Estimated by a model fitted to DFT

crystal	functional	work per unit area to separate the interface into two free surfaces [J m⁻²]
tetragonal Hf5Te4(110) grown on tetragonal CuAu(101)	ML-predicted r2SCAN+rVV10	1.6
orthorhombic Ru2Si(001) grown on tetragonal Co2B(101)	ML-predicted r2SCAN+rVV10	4.1